Output of a DFT surrogate for known or invented materials (not first-principles results)

| Crystal | Space group | Case | Theory | Result |
|---|---|---|---|---|
| orthorhombic CaTa2N4 | Ama2, #40 | - | ML-r2SCAN | mean lattice thermal conductivity with one isotope of each element at 300 K by the Boltzmann equation in r2SCAN 9.0 W/(m K) |
| monoclinic LiGaGe2Si5As2 | P21/m, #11 | temperature: 300 | ML-r²SCAN+rVV10 | mean lattice thermal conductivity with one isotope of each element at 300 K by the Boltzmann equation in r2SCAN 4.7 W/(m K) |
| orthorhombic Be8GeSi2As2Se7 | Pmm2, #25 | - | ML-r2SCAN | mean lattice thermal conductivity with one isotope of each element at 300 K by the Boltzmann equation in r2SCAN 79 W/(m K) |
| cubic cadmium(II) selenide | F-43m, #216 | temperature: 300 | ML-r2SCAN | mean lattice thermal conductivity with one isotope of each element at 300 K by the Boltzmann equation in r2SCAN 8.1 W/(m K) |
| monoclinic BaMn(IrO3)2 | C2/c, #15 | temp. 300 K | ML-r2SCAN | isotopically pure lattice thermal conductivity 4.6 W/(m K) |
| triclinic Y7In3Ir12O39 | P-1, #2 | temp. 300 K | ML-r2SCAN | isotopically pure lattice thermal conductivity 5.6 W/(m K) |
| rhombohedral lithium gallium ditelluride | R3m, #160 | temp. 300 K | ML-r²SCAN+rVV10 | isotopically pure lattice thermal conductivity 6.8 W/(m K) |
| GaIn7N8 | Pmma | at 300 K | ML-r2SCAN | isotopically pure lattice thermal conductivity 49 W/(m K) |
| tetragonal RbMnTe4 | P4/nbm, #125 | temp. 300 K | ML-r²SCAN+rVV10 | isotopically pure lattice thermal conductivity 0.72 W/(m K) |
| hexagonal CsSrAsP | P-62m, #189 | temp. 300 K | ML-r²SCAN+rVV10 | isotopically pure lattice thermal conductivity 1.74 W/(m K) |
| Na2TaNbS4 | P-6m2 | temperature: 300 | ML-r2SCAN | mean lattice thermal conductivity with one isotope of each element at 300 K by the Boltzmann equation in r2SCAN 12.7 W/(m K) |
| Ba3BAsS7 | Pnma | temperature: 300 | ML-r²SCAN+rVV10 | mean lattice thermal conductivity with one isotope of each element at 300 K by the Boltzmann equation in r2SCAN 0.55 W/(m K) |
| tetragonal CrScMoO6 | P42nm, #102 | temp. 300 K | ML-r²SCAN+U | isotopically pure lattice thermal conductivity 10.3 W/(m K) |
| rhombohedral Sr3DyRhO6 | R-3c, #167 | temp. 300 K | ML-r2SCAN | isotopically pure lattice thermal conductivity 5.4 W/(m K) |
| trigonal CaHfWO6 | P-31c, #163 | temp. 300 K | ML-r2SCAN | isotopically pure lattice thermal conductivity 4.3 W/(m K) |